1. InLiSe4Sn [I-4], (1 2 0) slab: ML-RPBE RPBE adsorption energy of O 1.48 eV
2. Al2Co2Nb7Sn [Fm-3m], (1 0 0) slab: ML-r2SCAN meta-GGA (r2SCAN) adsorption energy for *O -2.76 eV